Surrogate-model predictions

P6/mmm ThNi2(10-11) on I4/mmm WSi2(101) | surrogate r2SCAN+rVV10 | work of separation: 3.3 J/m²
tetragonal MoO₂ (100) with a NbPd₃ (112) overlayer | surrogate r2SCAN+rVV10 | work of separation: 2.3 J/m²
Mo (100) with a Sn (101) overlayer | surrogate r2SCAN+rVV10 | work of separation: 3.9 J/m²
film of Ti (0001) on Mo₂B (101) | surrogate r2SCAN+rVV10 (remark: this method has passed no lab check, and failed one on pairs that react) | work of separation: 5.2 J/m²
NbC (100) with a Mo₂C (111) overlayer | surrogate r2SCAN+rVV10 | work of separation: 3.4 J/m²
KErTe₂ (101̄1) with a MoP (101̄1) overlayer | surrogate r2SCAN+rVV10 (remark: this method failed a lab check: work of separation) | work of separation: 0.9 J/m²
SiO₂ (101) [I4̄2d] with a Ta₂B (101) overlayer | surrogate r2SCAN+rVV10 (remark: this method failed a lab check: work of separation) | work of separation: 2.9 J/m²
Cmcm TiSi2(010) on P21/m HfSe3(001) | surrogate r2SCAN+rVV10 (remark: this method failed a lab check: work of separation) | work of separation: 1.8 J/m²